| Crystal | Space group | Functional | ε$_∞$ |
|---|---|---|---|
| RbLi(NH2)2 | Pnma | ML-HSE | 2.63 |
| Ba$_3$Ga$_2$WO$_9$ | P$\bar{3}$m1 | ML-r²SCANh | 4.41 |